## m-LaVO<sub>4</sub>
ML-r²SCAN results
optical dielectric constant: 4.21